Output of a DFT surrogate for possibly hypothetical materials (not calculations):

We ran ML-r2SCAN+U+rVV10 on PuCl$_{4}$ [P1] and found that its distance to the next valence band of its spin is 0.072 eV. When CuHVO$_{4}$ [Cm] is calculated with ML-r2SCAN, the distance to the next valence band of its spin is 0.151 eV.